Compound & Symmetry & Case & Functional & Ionization energy [eV] \\
\hline
BaLa2VNi4O10 & P21/c & (001) face & ML-r2SCAN+U & 3.36 \\